Surrogate-model predictions

{"formula": "Re (0001)/rutile-structured IrO₂ (110) stack", "xc": "ML-r2SCAN+rVV10", "remark": "this method has passed no lab check, and failed one on pairs that react", "work of separation [J/m2]": 3.49}
{"formula": "CaGeN₂ (001) covered by Bi (0001)", "xc": "ML-r2SCAN+rVV10", "remark": "this method failed a lab check: work of separation", "work of separation [J/m2]": 0.63}
{"formula": "ZnCl₂ (100) covered by TbMg (100)", "xc": "ML-r2SCAN+rVV10", "remark": "this method failed a lab check: work of separation", "work of separation [J/m2]": 2.15}
{"formula": "P-6m2 TaN(10-10) on Fmmm Rb2P3(111)", "xc": "ML-r2SCAN+rVV10", "remark": "this method failed a lab check: work of separation", "work of separation [J/m2]": 0.74}
{"formula": "Im-3m Mo(100) on Cmcm NiB(010)", "xc": "ML-r2SCAN+rVV10", "work of separation [J/m2]": 3.84}
{"formula": "YIr₂ (100) covered by Ru₂Si (010)", "xc": "ML-r2SCAN+rVV10", "work of separation [J/m2]": 3.88}
{"formula": "TiSi₂ (111) (Fddd) covered by LaPd₃ (100)", "xc": "ML-r2SCAN+rVV10", "work of separation [J/m2]": 3.56}
{"formula": "Ta₃AlC₂ (0001) covered by Zr₂Si (101)", "xc": "ML-r2SCAN+rVV10", "work of separation [J/m2]": 4.03}
{"formula": "Pnma Bi2S3(100) on Fm-3m K2PtCl6(110)", "xc": "ML-r2SCAN+rVV10", "work of separation [J/m2]": 0.16}
{"formula": "P63/mmc Ti2GaC(0001) on I-42d ZnGeP2(101)", "xc": "ML-r2SCAN+rVV10", "remark": "this method failed a lab check: work of separation", "work of separation [J/m2]": 3.3}
{"formula": "R-3m Sr3V2O8(0001) on I4/mmm Sr3Ti2O7(001)", "xc": "ML-r2SCAN+rVV10", "work of separation [J/m2]": 0.79}
{"formula": "Bi₂O₂Se (101) covered by CdCl₂ (0001)", "xc": "ML-r2SCAN+rVV10", "work of separation [J/m2]": 0.26}
{"formula": "BaS (100) covered by Ni₅Ge₃ (100)", "xc": "ML-r2SCAN+rVV10", "remark": "this method failed a lab check: work of separation", "work of separation [J/m2]": 1.58}
{"formula": "I4/mcm Ni2B(101) on F-43m GaP(110)", "xc": "ML-r2SCAN+rVV10", "remark": "this method failed a lab check: work of separation", "work of separation [J/m2]": 2.31}
{"formula": "Li (110) covered by PrMg₂ (110)", "xc": "ML-r2SCAN+rVV10", "work of separation [J/m2]": 1.33}
{"formula": "Co₂AlSi₂ (0001) covered by Bi (0001)", "xc": "ML-r2SCAN+rVV10", "work of separation [J/m2]": 0.63}